# A fitted model's guesses

Within ML-r2SCAN meta-GGA, Ca3CoGe2 (space group Pnma) is found to have an atomization energy per atom of 3.6 eV atom⁻¹.
Within ML-r2SCAN+rVV10, MgF2 (space group Pnnm) is found to have an atomization energy per atom of 5.0 eV atom⁻¹.